Machine-learning estimates, not calculations

formula	functional	remark	result
fcc Cu(100)/tetragonal Li2CN2(101)	ML-predicted r²SCAN+rVV10	this method failed a lab check: work of separation	work of interfacial separation 0.59 J/m2
Ru(0001) deposited on C40-structured VSi2(11−21)	ML-predicted r²SCAN+rVV10	this method has passed no lab check, and failed one on pairs that react	work of separation (WoS) 4.84 J/m2
L10 NbIr(110)/tetragonal BiOF(001)	ML-predicted r²SCAN+rVV10	this method failed a lab check: work of separation	work of interfacial separation 1.2 J/m2
Pb(001) deposited on wurtzite-structured AlN(10−10)	ML-predicted r²SCAN+rVV10	this method failed its lab check	work of separation (WoS) 0.95 J/m2
P63/mmc Lu(10-10) on Cmcm YGe3(010)	ML-predicted r²SCAN+rVV10	-	work of interfacial separation 3.33 J/m2
cubic MgAu(110)/trigonal Tm2O2S(0001)	ML-predicted r²SCAN+rVV10	this method failed a lab check: work of separation	work of interfacial separation 1.34 J/m2
fcc Al(100)/tetragonal SrNb4O6(001)	ML-predicted r²SCAN+rVV10	-	work of interfacial separation 1.04 J/m2
Mo(110) on RuO2(110) (rutile structure)	ML-predicted r²SCAN+rVV10	this method has passed no lab check, and failed one on pairs that react	work of separation (WoS) 4 J/m2
Fe(110) deposited on scheelite-structured CaWO4(112)	ML-predicted r²SCAN+rVV10	this method failed a lab check: a work of adhesion's change between two substrates	work of separation (WoS) 1.09 J/m2
In(101) deposited on orthorhombic perovskite-structured CaZrO3(001)	ML-predicted r²SCAN+rVV10	this method failed a lab check: a work of adhesion's change between two substrates	work of separation (WoS) 0.67 J/m2
pyrite-type PdAs2(100)/kesterite Cu2ZnGeTe4(001)	ML-predicted r²SCAN+rVV10	this method failed a lab check: work of separation	work of interfacial separation 1.06 J/m2
C15 YRh2(111)/tetragonal GeO2(101)	ML-predicted r²SCAN+rVV10	this method failed a lab check: work of separation	work of interfacial separation 3.22 J/m2
monoclinic Ga2O3(100)/cubic RbCl(100)	ML-predicted r²SCAN+rVV10	-	work of interfacial separation 0.33 J/m2
P4/mmm Sr2Nb5O9(001) on P-3m1 TiS2(0001)	ML-predicted r²SCAN+rVV10	this method failed a lab check: work of separation	work of interfacial separation 1.65 J/m2
cubic MgPd(111)/L12 VRh3(110)	ML-predicted r²SCAN+rVV10	-	work of interfacial separation 3.84 J/m2
Pm-3m FeNi3(100) on C2/m NbTe2(10-1)	ML-predicted r²SCAN+rVV10	-	work of interfacial separation 2.11 J/m2
cubic FeRh(100)/C15 YRh2(110)	ML-predicted r²SCAN+rVV10	-	work of interfacial separation 4.29 J/m2
P-31c Ti6O(10-10) on R-3 MgPdF6(01-12)	ML-predicted r²SCAN+rVV10	this method failed a lab check: work of separation	work of interfacial separation 9.6 J/m2
C2/m TaSb2(10-1) on Im-3m Ra(110)	ML-predicted r²SCAN+rVV10	-	work of interfacial separation 1.45 J/m2
orthorhombic Pd7Se4(100)/orthorhombic NiGe(101)	ML-predicted r²SCAN+rVV10	-	work of interfacial separation 2.47 J/m2
CsCl-type SmRh(111)/tetragonal Nb5Ge3(110)	ML-predicted r²SCAN+rVV10	-	work of interfacial separation 3.76 J/m2
hcp Os(10-10)/cubic InP(100)	ML-predicted r²SCAN+rVV10	this method failed a lab check: work of separation	work of interfacial separation 3.47 J/m2
P63/mmc Ti3Al(10-10) on R-3m MoB2(10-11)	ML-predicted r²SCAN+rVV10	-	work of interfacial separation 5.54 J/m2
I4/m Hf5Te4(110) on P4/nmm PrOI(001)	ML-predicted r²SCAN+rVV10	this method failed a lab check: work of separation	work of interfacial separation 0.26 J/m2